# Properties predicted by machine learning (not calculations)

Crystal & Functional & Remark & Estimated Tauc gap [eV] \\
\hline
amorphous Ta₂₃Ge₅.₃Ti₁.₂O₇₀.₅ & ML-r2SCAN with HSE06's shift & a learned potential made the glass; this method failed a lab check & 4.70 \\
amorphous AgAsSe (atomic ratio Ag:As:Se = 9:3:88) & ML-r2SCAN with HSE06's shift & a learned potential made the glass; this method failed a lab check & 1.01 \\
amorphous Y₁₈Mg₁₆.₈Hf₇.₁O₅₈.₁ & ML-r2SCAN with HSE06's shift & a learned potential made the glass; this method failed a lab check & 5.31 \\
amorphous La48Hf20Si19Zr13 oxide & ML-r2SCAN with HSE06's shift & a learned potential made the glass; this method failed a lab check & 5.55 \\
amorphous Ta58La31Al11 oxide & ML-r2SCAN with HSE06's shift & a learned potential made the glass; this method failed a lab check & 4.96 \\
amorphous W₂₁.₉Mg₆.₂O₇₁.₉ & ML-r2SCAN with HSE06's shift & a learned potential made the glass; this method failed a lab check & 4.20 \\
amorphous Hf₁₈.₀₉Nb₉.₆₉Al₃.₅₅Si₀.₉₇O₆₇.₆₉ & ML-r2SCAN with HSE06's shift & a learned potential made the glass; this method failed a lab check & 4.38 \\
amorphous Si₂₅.₁Nb₅.₉B₁.₆O₆₇.₄ & ML-r2SCAN with HSE06's shift & a learned potential made the glass; this method failed a lab check & 5.04 \\
amorphous Cu75Si13Al12 oxide & ML-r2SCAN with HSE06's shift & a learned potential made the glass; this method failed a lab check & 3.51 \\
amorphous BiTeSe (atomic ratio Bi:Te:Se = 31:62:7) & ML-r2SCAN with HSE06's shift & a learned potential made the glass; this method failed a lab check & 0.81 \\
amorphous In₃₅.₆La₄.₄O₆₀ & ML-r2SCAN with HSE06's shift & a learned potential made the glass; this method failed a lab check & 2.25 \\
amorphous AgGeSiSe (atomic ratio Ag:Ge:Si:Se = 14:18:19:49) & ML-r2SCAN with HSE06's shift & a learned potential made the glass; this method failed a lab check & 1.11 \\
amorphous Zr₁₄.₈Y₁₀.₆Al₅.₃Nb₄.₆O₆₄.₈ & ML-r2SCAN with HSE06's shift & a learned potential made the glass; this method failed a lab check & 4.63 \\
amorphous In₂₁.₈Pb₁₃.₇Bi₇.₃O₅₇.₃ & ML-r2SCAN with HSE06's shift & a learned potential made the glass; this method failed a lab check & 2.68 \\
amorphous Ca82Ge18 oxynitride with 11% N & ML-r2SCAN with HSE06's shift & a learned potential made the glass; this method failed a lab check & 3.66 \\
amorphous Te73Co15Ta12 oxide & ML-r2SCAN with HSE06's shift & a learned potential made the glass; this method failed a lab check & 3.59 \\